Values estimated by a neural network for possibly hypothetical materials

Calculations on Cd on C's site in C26H28CdN4O8 (P-1) with ML-HSE (remark: further charges may be stable) yield a (0/1−) defect level above the top of the valence band of 3.21 eV.
With ML-HSE, we obtain for a bromine dopant on a sulfur site in NaSc2AsS2 (R3m) (remark: further charges may be stable) a (0/1−) defect level above the top of the valence band of 1.40 eV.
Calculations on Bi on Pb's site in La2Pb2O7 (C2/m) with ML-r²SCAN with HSE06 band edges (remark: further charges may be stable) yield a (0/1−) defect level above the top of the valence band of 1.92 eV.
With ML-HSE, we obtain for a vanadium dopant on a germanium site in GeSi (F-43m) (remark: further charges may be stable) a (0/1−) defect level above the top of the valence band of 0.46 eV.
Calculations on a chromium dopant on a silicon site in Na2CdSiS4 (Pmn2_1) with ML-HSE (remark: further charges may be stable) yield a (0/1−) defect level above the top of the valence band of 1.93 eV.
Calculations on Ni on Cu's site in LiCuS2 (Pnnm) with ML-HSE (remark: further charges may be stable) yield a (0/1−) defect level above the top of the valence band of 1.11 eV.
With ML-r²SCAN with HSE06 band edges, we obtain for interstitial oxygen in Ba2ZrPoO6 (Fm-3m) (remark: further charges may be stable) a (0/1−) defect level above the top of the valence band of 1.11 eV.
With ML-r²SCAN with HSE06 band edges, we obtain for a magnesium dopant on a tin site in TiSn7O16 (Immm) (remark: further charges may be stable) a (0/1−) defect level above the top of the valence band of 0.73 eV.
With ML-r²SCAN with HSE06 band edges, we obtain for a hydrogen dopant on an oxygen site in BiSnSbO6 (P-31c) (remark: further charges may be stable) a (0/1−) defect level above the top of the valence band of 2.75 eV.
With ML-HSE, we obtain for an aluminum dopant on a silicon site in Li2MgSi (P-43m) (remark: further charges may be stable) a (0/1−) defect level above the top of the valence band of 0.02 eV.
With ML-r²SCAN, we obtain for a hydrogen interstitial in silicon (Fd-3m) (remark: further charges may be stable) a (0/1−) defect level above the top of the valence band of 0.93 eV.
With ML-r²SCAN with HSE06 band edges, we obtain for an antimony dopant on a tellurium site in sodium tellurite (P-3) (remark: further charges may be stable) a (0/1−) defect level above the top of the valence band of 2.11 eV.
With ML-r²SCAN+rVV10 with HSE06 band edges, we obtain for a beryllium dopant on an aluminum site in chalcopyrite lithium aluminum telluride (remark: further charges may be stable) a (0/1−) defect level above the top of the valence band of 0.53 eV.
Calculations on interstitial H in RhF3 (R-3c) with ML-HSE (remark: further charges may be stable) yield a (0/1−) defect level above the top of the valence band of 2.81 eV.
With ML-HSE, we obtain for Li on Cd's site in Cd2SnSiAs4 (I-4) (remark: further charges may be stable) a (0/1−) defect level above the top of the valence band of 0.02 eV.
With ML-HSE, we obtain for an iron dopant on a zirconium site in ZnZrN2 (P3m1) (remark: further charges may be stable) a (0/1−) defect level above the top of the valence band of 0.30 eV.
With ML-HSE, we obtain for a magnesium dopant on an aluminum site in Ca3AlP3 (Pnma) (remark: further charges may be stable) a (0/1−) defect level above the top of the valence band of 0.08 eV.
With ML-r²SCAN with HSE06 band edges, we obtain for a nickel dopant on a platinum site in platinum dioxide (Pnnm) (remark: further charges may be stable) a (0/1−) defect level above the top of the valence band of 0.73 eV.
Calculations on a niobium dopant on a zirconium site in pyrochlore yttrium zirconate with ML-HSE (remark: further charges may be stable) yield a (0/1−) defect level above the top of the valence band of 4.14 eV.
With ML-HSE, we obtain for a scandium dopant on an aluminum site in aluminum nitride (P6_3mc) (remark: further charges may be stable) a (0/1−) defect level above the top of the valence band of 5.73 eV.
With ML-DD-RSH-CAM, we obtain for As on Se's site in ZnAlAsSe (R3m) (remark: further charges may be stable) a (0/1−) defect level above the top of the valence band of 0.36 eV.
With ML-r²SCAN with HSE06 band edges, we obtain for Fr on Ba's site in Ba2Sn (Pnma) (remark: further charges may be stable) a (0/1−) defect level above the top of the valence band of 0.01 eV.
With ML-r²SCAN with HSE06 band edges, we obtain for Bi on Ge's site in CsGeBi (C2221) (remark: further charges may be stable) a (0/1−) defect level above the top of the valence band of 1.02 eV.
With ML-HSE, we obtain for a selenium antisite on the lanthanum site in LaAgSe2 (R-3m) (remark: further charges may be stable) a (0/1−) defect level above the top of the valence band of 0.69 eV.